All values below are estimates from a machine-learned model of what the named method would give, not calculations or measurements. Some random noise has been added.

Note on a complex of one Mg atom in place of a host Si atom and an interstitial Cr atom at nearest-neighbour separation in SiGe, ordered as zinc blende (the real alloy is random): binding energy (energy released when two neutral defects form a neutral pair) with surrogate HSE06 is 1.8 eV.
The surrogate HSE06 result for the total binding energy (fully separated minus clustered, neutral charge states throughout) of a monovacancy with one Zn and two Bi substituted in its first shell in Si is about 5.8 eV.
The short answer is that the surrogate HSE06 interstitial binding energy (relative to the existing neutral cluster and a distant neutral interstitial, positive if bound) for a vacant site bordered by one P in substitutional positions in Ge (Fd-3m) with the Au_i defect attached is 4.64 eV.
For a system consisting of one Ti atom in an interstitial position next to a substitutional Cu atom in germanium (remark: all defects neutral), the surrogate HSE06 defect-defect binding energy is 2.42 eV.
Within surrogate HSE06, the pair binding strength (energy by which the neutral pair lies below its separate neutral constituents) for Ag at an interstitial site adjacent to the Ag_Ge substitutional defect in SiGe, ordered as zinc blende (the real alloy is random) comes to 1.25 eV.
The surrogate HSE06 functional places the total binding energy for a complex of one vacancy and two Ge and two Be on adjoining lattice sites in silicon (remark: all defects neutral) at 4.07 eV.
Surrogate HSE06 | a vacant site bordered by one As in substitutional positions in silicon after capturing a single Pt interstitial (remark: all defects neutral) | interstitial trapping energy | about 4.5 eV
Surrogate HSE06 predicts the trapping energy (energy released when the neutral cluster binds one more neutral interstitial) for Si (Fd-3m) containing an interstitial C atom attached to the dopant-decorated vacancy Bi2V to be 3.35 eV.
Property: interstitial binding energy (relative to the existing neutral cluster and a distant neutral interstitial, positive if bound); system: an extra C atom between lattice sites added to the N3V cluster in germanium; surrogate HSE06 value: 3.9 eV.
If you need the pair dissociation energy (energy needed to split the neutral pair into isolated neutral defects) for one N atom in place of a host Ge atom next to substitutional H on the Ge site in germanium, surrogate HSE06 gives about 1.6 eV.
Result for a monovacancy with one Te substituted in its first shell in germanium with interstitial Hf attached (remark: all defects neutral), surrogate HSE06 level, interstitial trapping energy: about 2.92 eV.
